These notes report only estimates from a machine-learned model of what the named methods would give, not calculations or measurements. Some random noise has been added.

Q: What is the ML-estimated r2SCAN relaxed separation work for Ni(111) in contact with ZrO2(100) (polar orthorhombic hafnia type) across an interface containing boron impurities at 6.5e14 cm⁻² (remark: not checked against measurements)? A: 1.7 J/m^2.
The interfacial work of separation obtained with ML-estimated r2SCAN+rVV10 for the Co(0001)/X2 oxyorthosilicate-type Y2SiO5(-111) stack with oxygen at 11.9 atoms per nm² between the layers (remark: this method failed a lab check: a work of adhesion's change between two substrates) is 0.8 J/m^2.
Our ML-estimated r2SCAN estimate of the impurity-modified work of separation for the Cu(111)/trigonal boria-type B2O3(01-11) interface after the addition of 1.2e15 atoms/cm² of sulfur (remark: not checked against measurements) is about 0.0 J/m^2.
Entry for the Pb(111)/molybdenum disilicide-type MoSi2(001) interface after the addition of sulfur at an areal density of 2.9 nm^-2 (remark: this method has passed no lab check, and failed one on pairs that react): ML-estimated r2SCAN+rVV10 relaxed separation work (lower of the values for leaving the impurity on the film or on the substrate) = 0.7 J/m^2.
Method: ML-estimated r2SCAN+rVV10; property: work of separation after relaxation; structure: a film of Pt(001) on delafossite-type PtCoO2(01-12) with an amount of oxygen equivalent to 0.56 ML at the interface (remark: this method has passed no lab check, and failed one on pairs that react); value: 2.45 J/m^2.
If ML-estimated r2SCAN is used for the interface between Ti(0001) and rhombohedral trifluoride-type AlF3(10-10) containing 5.0e14 atoms/cm² of chromium (remark: not checked against measurements), the resulting interfacial work of separation (both surfaces relaxed, impurity retained by the one that binds it more strongly) is 1.25 J/m^2.
ML-estimated r2SCAN+rVV10 predicts the interfacial work of separation (both surfaces relaxed, impurity retained by the one that binds it more strongly) for an interface holding carbon at 5.7 atoms per nm² between TiN(001) and anti-CdI2-type Ta2C(01-11) (remark: this method has passed no lab check, and failed one on pairs that react) to be 1.9 J/m^2.
Q: What is the ML-estimated r2SCAN+rVV10 work of separation (relaxed, with the impurity staying on whichever surface gives the lower energy) for a film of Ta(110) on BaO-terminated cubic perovskite-type BaTiO3(001) with 0.83 ML of nitrogen at the interface (remark: this method failed a lab check: a work of adhesion's change between two substrates)? A: 1.0 J/m^2.
System: the Cu(111)-on-zircon-type HfSiO4(101) interface carrying 6.9 atoms/nm² of manganese (remark: not checked against measurements); functional: ML-estimated r2SCAN; interfacial work of separation: about 1.57 J/m^2.
ML-estimated r2SCAN | a film of Pd(001) on bixbyite-type Y2O3(110) with 0.60 ML of sulfur at the interface (remark: not checked against measurements) | relaxed film-substrate work of separation | 0.5 J/m^2
Based on ML-estimated r2SCAN+rVV10, the work of separation for Cu(111) deposited over silicon at 13.5 atoms per nm² on B-terminated aluminium diboride-type TaB2(0001) (remark: this method has passed no lab check, and failed one on pairs that react) is estimated at 2.0 J/m^2.
